Surrogate-model predictions

Crystal	Space group	System	Method	Remark	Result
zinc-blende SiGe	-	defect pair of beryllium at an interstitial site and a gallium-for-silicon substitution (Be_i–Ga_Si), long-range-ordered alloy	ML-predicted HSE06 hybrid DFT	-	binding energy for Ga_Si′ + Be_i•• → (Ga_Si-Be_i)• (> 0 is attractive) 0.89 eV
zinc-blende AlAs	F-43m	Hf on Al's site next to interstitial K	estimated HSE06 hybrid DFT	shallow levels aren't counted	transition level ε(+1/+2) measured from the VBM 1.58 eV
diamond cubic Si	Fd-3m	Bi on Si's site next to Sc on Si's site	ML-predicted HSE06 hybrid DFT	-	binding energy for Bi_Si• + Sc_Si× → (Bi_Si-Sc_Si)• (> 0 is attractive) 0.54 eV
monoclinic ZrO2	P21/c	Ag on Zr's site next to N on O's site	ML-estimated HSE06 hybrid DFT	shallow levels aren't counted	transition level ε(−2/−1) measured from the VBM 2.62 eV
ZnTe (zinc telluride)	F-43m	migration of the lutetium interstitial, zinc-blende, q=+3	ML-r2SCAN meta-GGA	-	migration barrier 1.33 eV
AlN (aluminum nitride)	P63mc	migration of the hafnium interstitial, wurtzite, q=+2	estimated r2SCAN meta-GGA	-	migration barrier 1.99 eV
C (carbon)	Fd-3m	migration of the oxygen interstitial, diamond-cubic, q=0	estimated HSE06 hybrid DFT	-	migration barrier 3.78 eV
h-boron nitride	-	defect pair of a lanthanum-for-boron substitution and a beryllium-for-boron substitution (La_B–Be_B)	ML-estimated HSE06 hybrid DFT	shallow levels aren't counted	transition level ε(−1/0) measured from the VBM 2.55 eV
ceria (cerium dioxide)	-	defect pair of a silicon-for-cerium substitution and a carbon-for-oxygen substitution (Si_Ce–C_O)	ML-HSE06 hybrid DFT	shallow levels aren't counted	transition level ε(+2/+4) measured down from the CBM 1.17 eV
zinc-blende ZnSe	-	defect pair of an oxygen-for-selenium substitution and a chlorine-for-selenium substitution (O_Se–Cl_Se)	ML-estimated HSE06 hybrid DFT	-	binding energy for Cl_Se• + O_Se× → (Cl_Se-O_Se)• (> 0 is attractive) 0.15 eV
rutile SnO2	P42/mnm	Hf on Sn's site next to S on O's site	ML-predicted HSE06 hybrid DFT	-	binding energy for Hf_Sn× + S_O•• → (Hf_Sn-S_O)•• (> 0 is attractive) 0.2 eV
theta-aluminum oxide	-	defect pair of a zirconium-for-aluminum substitution and a titanium-for-aluminum substitution (Zr_Al–Ti_Al)	surrogate HSE06 hybrid DFT	shallow levels aren't counted	transition level ε(−1/0) measured from the VBM 5.69 eV
monoclinic hafnia	-	defect pair of a lanthanum-for-hafnium substitution and a barium-for-hafnium substitution (La_Hf–Ba_Hf)	ML-predicted HSE06 hybrid DFT	shallow levels aren't counted	transition level ε(0/+1) measured from the VBM 0.48 eV
LaAlO3 (LAO)	R-3c	migration of the bromine interstitial, rhombohedral, q=-1	surrogate r2SCAN meta-GGA	-	migration barrier 1.3 eV
alpha-quartz silica	-	defect pair of carbon at an interstitial site and a zirconium-for-silicon substitution (C_i–Zr_Si)	surrogate HSE06 hybrid DFT	-	binding energy for EF = Ev + Eg/2 (> 0 is attractive) 0.72 eV
cubic indium phosphide	F-43m	defect pair of antisite phosphorus on the indium sublattice and a copper-for-indium substitution (P_In–Cu_In)	estimated HSE06 hybrid DFT	-	binding energy for Cu_In′′ + P_In•• → (Cu_In-P_In)× (> 0 is attractive) 1.19 eV